Q: What does ML-hybrid DFT (HSE06) give for the CrO6TaY (11-26) surface in No. 163 (from the bulk band edges)?
A: The ionization energy is 7.38 eV.